# Output of a DFT surrogate for materials that may not exist (not calculations)

formula  symmetry  theory  c-axis electron effective mass [m0]
monoclinic Br₂₁Fr₉Pb₄Sn₂  Pc  ML-r2SCAN+rVV10  0.72